Estimated by a model fitted to DFT

* monoclinic HfO2 (space group P21/c), P on O's site next to Sc on Hf's site: ML-DFT-HSE06 binding energy Eb (neutral pair from neutral constituents, positive = bound) 2.63 eV